# Predictions of a model fitted to DFT for real and hypothetical materials

crystal  functional  valence offset (film less substrate) [eV]
tetragonal Cu2ZnGeS4(110)/tetragonal Rb2CaH4(001)  ML-r2SCAN+rVV10 with HSE06 band edges  0.5
trigonal GeO2(10-10)/hexagonal BaAgSb(10-10)  ML-r2SCAN+rVV10 with HSE06 band edges  -4.5